Properties predicted by machine learning for real and hypothetical materials

| compound | symmetry | theory | remark | result |
|---|---|---|---|---|
| Mg2BeB2C | P-6m2 | ML-r²SCAN | - | density 2.54 g cm⁻³ |
| InGeS glass (atomic ratio In:Ge:S = 32:39:29) | - | ML-r2SCAN+rVV10 | a learned potential made the glass | average bond length 2.580 Å |
| orthorhombic barium gallium copper silicide Ba6Ga3Cu3Si4 | #39 | ML-r²SCAN | - | atomic volume 27.8 Å^3/atom |
| Y2MgMnGe3 | C2/m | ML-r²SCAN | - | min(E_non-FM) − EFM -54 meV per magnetic atom |